# Learned estimates of DFT results for possibly hypothetical materials

orthorhombic CaLaPu4Cu4Sb4 (Pmma, orthorhombic) / ML-DFT (r2SCAN) / E_form: -0.78 eV/atom
β-Ga2O3/β-Al1.5Ga0.5O3 heterojunction (substrate: β-Ga2O3(001)) / an ML model of a dielectric-dependent hybrid+SOC (remark: this method failed a lab check) / valence band step from the second layer to the first layer: 0.28 eV
GdPdSeBr3 (Cm) / ML-hybrid DFT (HSE06) / predicted band gap: 1.71 eV
monoclinic KTlPu2Cl8 (P2/m, monoclinic) / ML-r2SCAN+rVV10 / predicted band gap: 1.02 eV
amorphous 71SnO2·26.5In2O3·2.6Lu2O3 / ML-r2SCAN with HSE06's shift (remark: a learned potential made the glass; this method failed a lab check) / predicted optical gap E_opt from Tauc extrapolation: 2.19 eV
cubic ZnMg3Te4 (P-43m, cubic), zinc-on-magnesium antisite defect (ZnMg), in the growth that favours it most / ML-r2SCAN with HSE06 band edges (remark: further charges may be stable) / ΔH_f (E_F = E_VBM + E_g/2): 0.02 eV
(001)-oriented orthorhombic Ag3Al surface (Pmmn, orthorhombic) / ML-DFT (r2SCAN) / WF: 4.45 eV
Al2O3/Pt3Ga interface, with 2 interfacial O atoms per nm² / ML-DFT (r2SCAN) (remark: a learned potential made the glass) / work of separation with slabs frozen at the interface geometry: 1.76 J/m2
(10-14)-oriented rhombohedral KNaCl2 surface (R-3m, rhombohedral) / ML-DFT (r2SCAN) / ionization energy: 6.59 eV
In4Sn3O12(001)/Ba3P2O8(0001) interface / ML-r2SCAN+rVV10 with HSE06 band edges / valence band step from the substrate to the film: -1.20 eV
orthorhombic K2Zr2O5 (Pnna, orthorhombic), potassium vacancy diffusion, ion charge: 2, path: the easiest / ML-r2SCAN on a learned potential's paths / diffusion barrier: 0.60 eV
orthorhombic Au4Mg3Sb (Pmm2, orthorhombic) / ML-DFT (r2SCAN) / E_form: -0.43 eV/atom
InAs0.625P0.375/In0.3125Ga0.6875Sb heterojunction (substrate: InP(001)) / ML-HSE06+SOC (remark: this method failed a lab check) / valence band step from the second layer to the first layer: -1.01 eV
(102)-oriented triclinic BaLaCuS3 surface (P1, triclinic) / ML-r2SCAN+D4 / ionization energy: 4.26 eV
triclinic Cs2Li2Ni3Mn2S6(AsS4)2 (P-1, triclinic) / ML-r2SCAN+U+rVV10 / predicted band gap: 0.84 eV
Ag3PSe4(010) grown on Cs2SnCl6(110) / ML-r2SCAN+rVV10 (remark: this method failed a lab check) / interface separation energy: 0.23 J/m2
triclinic La4Bi2O9 (P1, triclinic), substitutional indium on the bismuth site (InBi) / an ML model of the study of a defect (r2SCAN, against HSE06's band edges) (remark: further charges may be stable) / energy of formation of the defect with the Fermi energy at the gap centre, in the growth limit that favours it: 0.79 eV
BiAl0.75Sc0.25O3/BiGa0.5In0.5O3 heterojunction (substrate: Sr0.5Ca0.5TiO3(001)) / an ML model of a dielectric-dependent hybrid+SOC (remark: this method failed a lab check) / valence band step from the second layer to the first layer: -0.19 eV
amorphous 88.7SiO2·8.2SrO·3.1Y2O3 / ML-DFT (r2SCAN) (remark: a learned potential made the glass) / energy of formation: -3.00 eV/atom
β-AlGaO3/β-Al0.75Ga1.25O3 heterojunction (substrate: β-Al0.5Ga1.5O3(001)) / an ML model of a dielectric-dependent hybrid+SOC (remark: this method failed a lab check) / conduction band step from the first layer to the second layer: -0.28 eV
LaSc0.5In0.5O3/Ba0.5Pb0.5ZrO3 heterojunction (substrate: KTaO3(001)) / an ML model of a dielectric-dependent hybrid+SOC (remark: this method failed a lab check) / conduction band step from the first layer to the second layer: -1.89 eV
HfIr3(111)/Ga2AsP(001) [zincblende (100)] interface / ML-r2SCAN+rVV10 with HSE06 band edges (remark: this method failed a lab check) / n-SBH: 1.05 eV
As2Te3(001)/ZnGa2O4(100) interface / ML-r2SCAN+rVV10 with HSE06 band edges / valence band step from the substrate to the film: 3.48 eV
CeO2(110) grown on BaAg5(10-10) / ML-r2SCAN+rVV10 (remark: this method failed a lab check) / interface separation energy: 1.37 J/m2
LaAl0.25Sc0.75O3/AgTaO3 heterojunction (substrate: SrTiO3(001)) / an ML model of a dielectric-dependent hybrid+SOC (remark: this method failed a lab check) / conduction band step from the first layer to the second layer: -2.51 eV
monoclinic Na2Au3US5 (C2/m, monoclinic), at 300 K / ML-DFT (r2SCAN) / k_L (no isotope scattering): 1.21 W m-1 K-1
trigonal Ca2Al9Zn2P (P3m1, trigonal), neutral missing aluminum atom (VAl), Al-rich / ML-DFT (r2SCAN) / defect formation energy: 0.35 eV
interface between ScTaO4 and 1L MoSe2 / ML-r2SCAN with hybrid band edges (remark: a learned potential made the glass; this method failed a lab check) / conduction band discontinuity (insulator relative to the semiconductor): 1.35 eV
monoclinic NaBSe3 (P2_1/c, monoclinic) / ML-hybrid DFT (HSE06) / high-frequency dielectric constant ε_∞: 5.22
Au(001) on litharge-type PbO(001) / ML-r2SCAN+rVV10 (remark: this method failed a lab check) / work of interfacial separation per unit area: 0.77 J/m2
triclinic Tl4TeAtAu4Cl5 (P-1, triclinic) / ML-r2SCAN+rVV10 and HSE06 / high-frequency dielectric constant ε_∞: 5.96
monoclinic CrVSe2O8 (P2_1/c, monoclinic) / ML-r2SCAN+U+rVV10 / bulk modulus K: 47.0 GPa